compound  symmetry  system  theory  remark  result
Co2GaAs  P-6m2  -  ML-DFT-r2SCAN  -  shear modulus G 71 GPa
Ba4TiP4 (110) surface  #218  -  ML-DFT-r2SCAN  -  E_vac − E_VBM 2.8 eV
La2BiO (110) surface  #63  -  ML-DFT-r2SCAN  -  γ_surf 0.7 J m-2
HfV2In3FeIr5  #8  -  ML-DFT-r2SCAN  -  formation enthalpy -0.4 eV/atom
NiPdCu3 (010) surface  #2  -  ML-DFT-r2SCAN  -  vacuum work function 4.7 eV
amorphous Si21Sb13Se66  -  -  ML-r²SCAN+D3  a learned potential made the glass  E_form -0.3 eV/atom
CaZnS2 (100) surface  #33  -  ML-r²SCAN+rVV10  -  γ_surf 0.6 J m-2
amorphous Zn41C59 (2.225 g/cm3)  -  -  ML-r²SCAN+rVV10  a learned potential made the glass  E_form 0.4 eV/atom
Tl2HgSiTeSe3  #8  Tl vacancy migration, ion charge: 1, path: the easiest  ML-HSE06 on a learned potential's paths  -  diffusion energy barrier 0.4 eV
CaCoGeO4  Pnma  interstitial H  an ML model of the study of a defect (r²SCAN, against HSE06's band edges)  further charges may be stable  E_form (mid-gap Fermi level, growth conditions favoring the defect) 1.0 eV
KAsP2O7  #15  -  ML-DFT-r2SCAN  -  estimated band-gap energy 5.4 eV
amorphous 78GeO2·22Nb2O5  -  -  ML-r²SCAN+rVV10  a learned potential made the glass  material density 3.8 g/cc
ZnGeSe3  #11  -  ML-r²SCAN+rVV10  -  plasma energy 1.0 eV
ZnTe  P3221  Al on Zn's site, in the growth that favours it most  ML-r²SCAN+rVV10 with HSE06 band edges  further charges may be stable  midgap formation energy 0.5 eV
InAl3P4  #215  Al_i migration, ion charge: 3, path: the easiest  ML-r²SCAN on a learned potential's paths  -  diffusion energy barrier 1.7 eV
calcium magnesium nitride  #164  Al_Mg  ML-r²SCAN with HSE06 band edges  further charges may be stable  (0/+) level relative to the valence band maximum 3.3 eV
Ba3NiIr2O9  #5  Va_Ba^{×}, Ba-rich regime  ML-r²SCAN+U  -  formation energy E_f 7.7 eV
CaxPb1−xZrO3 (x = 0.5)/PbZrxTi1−xO3 (x = 0.25) heterojunction, strained to K0.5Na0.5TaO3 (001)  -  -  an ML model of a dielectric-dependent hybrid+SOC  this method failed a lab check  valence band discontinuity ΔE_v (positive if higher in Ca0.5Pb0.5ZrO3) 0.1 eV
BaAuAl2Fe  #107  -  ML-DFT-r2SCAN  -  K_0 58 GPa
PtSn2/CdTe (001) interface  -  -  ML-r²SCAN with HSE06 band edges  this method failed a lab check  Φ_Bn 0.4 eV
amorphous La0.67Si0.22Mg0.11O1.23N0.217  -  -  ML-r²SCAN with HSE06's shift  a learned potential made the glass; this method failed a lab check  estimated Tauc gap 3.9 eV
Cu(111) on B-ended AlB2(0001) (aluminium diboride structure)  -  -  ML-r²SCAN+rVV10  this method failed a lab check  ideal work of separation (W_sep) 3.3 J m-2
amorphous Hf89La11 oxynitride with 18% N  -  -  ML-r²SCAN with HSE06's shift  a learned potential made the glass; this method failed a lab check  estimated Tauc gap 4.0 eV
amorphous 42.2Al2O3·43.8CaO·14.1B2O3  -  -  ML-r²SCAN+rVV10  a learned potential made the glass  E_form -3.2 eV/atom